tetragonal SrTiN₂(001)/trigonal Te(101̄0) / ML-r²SCAN+rVV10 with HSE06 band edges / valence-band edge of SrTiN₂ above that of Te -0.4 eV
monoclinic AlGa₃N₄(010) [wurtzite (11-20)]/monoclinic La₂SiO₅(101̄) / ML-r²SCAN+rVV10 with HSE06 band edges / valence-band edge of AlGa₃N₄ above that of La₂SiO₅ 1.3 eV
I4/mmm Cs2HgO2(001) on Fm-3m LiI(100) / ML-r²SCAN+rVV10 with HSE06 band edges / valence-band edge of Cs₂HgO₂ above that of LiI 2.6 eV
cubic LiBr(100)/SiC(110) (F4̄3m) / ML-r²SCAN+rVV10 with HSE06 band edges / valence-band edge of LiBr above that of SiC -1.7 eV
cubic KBr(110)/cubic Si(110), fit 3 / ML-r²SCAN+rVV10 with HSE06 band edges / valence-band edge of KBr above that of Si -3.2 eV
Pnma LaLuO3(001) on P63/mmc BN(0001) / ML-r²SCAN+rVV10 with HSE06 band edges / valence-band edge of LaLuO₃ above that of BN 0.5 eV
β-BiF₃(100)/rhombohedral Ga₂O₃(0001) / ML-r²SCAN+rVV10 with HSE06 band edges / valence-band edge of BiF₃ above that of Ga₂O₃ -0.9 eV
hexagonal InN(112̄0)/cubic CaO(100) / ML-r²SCAN+rVV10 with HSE06 band edges / valence-band edge of InN above that of CaO 1.2 eV
cubic ZnS(110)/hexagonal CdSe(112̄0) / ML-r²SCAN+rVV10 with HSE06 band edges / valence-band edge of ZnS above that of CdSe -0.4 eV
cubic Cs₂PbCl₆(111)/cubic BaO(100) / ML-r²SCAN+rVV10 with HSE06 band edges / valence-band edge of Cs₂PbCl₆ above that of BaO -1.6 eV
Pm-3m Ca3SnO(110) on Cmc21 Ge2ON2(110) / ML-r²SCAN+rVV10 with HSE06 band edges / valence-band edge of Ca₃SnO above that of Ge₂ON₂ 3.7 eV
trigonal MgI₂(0001)/rhombohedral KErS₂(0001) / ML-r²SCAN+rVV10 with HSE06 band edges (remark: 4f levels left out) / valence-band edge of MgI₂ above that of KErS₂ -3.9 eV
Fd-3m ZnAl2S4(110) on Pn-3m SiC2N4(100), fit 2 / ML-r²SCAN+rVV10 with HSE06 band edges / valence-band edge of ZnAl₂S₄ above that of SiC₂N₄ 0.5 eV
rhombohedral AlF₃(112̄0)/B1 MgO(100) / ML-r²SCAN+rVV10 with HSE06 band edges / valence-band edge of AlF₃ above that of MgO -5.6 eV
P4/nmm LaOCl(001) on F-43m AlSb(110) / ML-r²SCAN+rVV10 with HSE06 band edges / valence-band edge of LaOCl above that of AlSb -3.3 eV
orthorhombic perovskite YScO₃(100)/orthorhombic ZnAs(010) / ML-r²SCAN+rVV10 with HSE06 band edges / valence-band edge of YScO₃ above that of ZnAs -3.2 eV
Pnma BaCu2S2(101) on Fm-3m RbF(100) / ML-r²SCAN+rVV10 with HSE06 band edges / valence-band edge of BaCu₂S₂ above that of RbF 4.9 eV
tetragonal LaCuOSe(100)/cubic BaSnO₃(110) / ML-r²SCAN+rVV10 with HSE06 band edges / valence-band edge of LaCuOSe above that of BaSnO₃ 2.7 eV
P-3m1 HfS2(0001) on Pm-3m Ca3SnO(110) / ML-r²SCAN+rVV10 with HSE06 band edges / valence-band edge of HfS₂ above that of Ca₃SnO -1.8 eV
monoclinic InNbO₄(110)/chalcopyrite CaGeN₂(001), fit 2 / ML-r²SCAN+rVV10 with HSE06 band edges / valence-band edge of InNbO₄ above that of CaGeN₂ -2.1 eV
cubic Ge(111)/orthorhombic ZnGeN₂(010) / ML-r²SCAN+rVV10 with HSE06 band edges / valence-band edge of Ge above that of ZnGeN₂ 2.2 eV
tetragonal AgAlS₂(101)/chalcopyrite CaGeN₂(001) / ML-r²SCAN+rVV10 with HSE06 band edges / valence-band edge of AgAlS₂ above that of CaGeN₂ 0.1 eV
B1 KF(100)/cubic NaF(100) / ML-r²SCAN+rVV10 with HSE06 band edges / valence-band edge of KF above that of NaF 0.2 eV
orthorhombic MoO₃(100)/rhombohedral Ge₄As₂Te₇(0001) / ML-r²SCAN+rVV10 with HSE06 band edges / valence-band edge of MoO₃ above that of Ge₄As₂Te₇ -3.0 eV